# ML estimates for known or invented materials (not calculations)

1. Pd$_5$BiSe (#123): ML-r²SCAN+rVV10 shear elastic modulus 22.3 GPa
2. Sr$_2$Pt$_2$Cu (#71): ML-r2SCAN shear elastic modulus 32.2 GPa
3. Ti$_4$V$_8$Bi$_3$ (#139): ML-PBEsol shear elastic modulus 34.3 GPa
4. Sc$_2$VC$_2$ (#164): ML-r2SCAN shear elastic modulus 67 GPa
5. Sc2V4Si5 (Fd-3m): ML-r2SCAN shear elastic modulus 113 GPa
6. CaZnGa2 (Cmcm): ML-r2SCAN shear elastic modulus 37.1 GPa
7. Y$_3$Ag$_2$In (#123): ML-r2SCAN shear elastic modulus 29.7 GPa
8. Y$_6$ScAl$_7$Zn (#12): ML-r2SCAN shear elastic modulus 48.0 GPa
9. Ba$_5$Zr$_6$Bi$_3$P$_2$ (#193): ML-r2SCAN shear elastic modulus 26.6 GPa
10. K$_2$Mg$_7$Mo$_{12}$O$_{32}$ (#164): ML-r2SCAN shear elastic modulus 60 GPa
11. TlTbTe$_2$ (#166): ML-r²SCAN+rVV10 shear elastic modulus 22.4 GPa
12. LaRhAu$_5$ (#123): ML-r2SCAN shear elastic modulus 28.2 GPa
13. Ba$_2$CoGa$_3$ (#153): ML-r2SCAN shear elastic modulus 20.2 GPa
14. Li$_7$YZr$_2$N$_6$ (#162): ML-r2SCAN shear elastic modulus 117 GPa
15. VMn$_4$Al$_8$ (#139): ML-r2SCAN shear elastic modulus 86 GPa
16. Ca$_4$GaSe$_3$ (#65): ML-r²SCAN+rVV10 shear elastic modulus 29.1 GPa
17. Rh$_{13}$Au$_5$ (#98): ML-r²SCAN+rVV10 shear elastic modulus 87 GPa
18. Sc$_2$PdGa$_2$ (#12): ML-r2SCAN shear elastic modulus 42.9 GPa
19. ZnHg$_4$H$_{20}$C$_6$N$_{10}$O$_{15}$ (#146): ML-r²SCAN+rVV10 shear elastic modulus 7.8 GPa
20. Ca$_6$La$_3$Al$_4$Cu$_{18}$W$_2$ (#166): ML-r2SCAN shear elastic modulus 34.9 GPa
21. Sc$_3$Ir$_4$Zn (#123): ML-LDA shear elastic modulus 91 GPa
22. La2Th3 (R-3m): ML-r2SCAN shear elastic modulus 24.7 GPa
23. Fr$_4$NpF$_{10}$ (#87): ML-r²SCAN+U shear elastic modulus 8.6 GPa
24. Na2HfC2 (P-3m1): ML-PBEsol shear elastic modulus 21.3 GPa
25. Tm$_8$O$_{11}$ (#2): ML-r2SCAN shear elastic modulus 73 GPa
26. Zn2W3O8 (I4mm): ML-r²SCAN+rVV10 shear elastic modulus 73 GPa
27. CaCr$_2$Si$_{20}$ (#227): ML-r2SCAN shear elastic modulus 69 GPa
28. In4As2Se3 (P21): ML-r²SCAN+rVV10 shear elastic modulus 18.2 GPa
29. C$_{12}$H$_{15}$NO$_4$ (#2): ML-r²SCAN+rVV10 shear elastic modulus 6.0 GPa
30. Sr9Ca6Se10S5 (C2/c): ML-r²SCAN+rVV10 shear elastic modulus 33.6 GPa
31. LaCoPdSn (#164): ML-r2SCAN shear elastic modulus 33.0 GPa
32. LiSrInS$_3$ (#62): ML-r²SCAN+rVV10 shear elastic modulus 25.7 GPa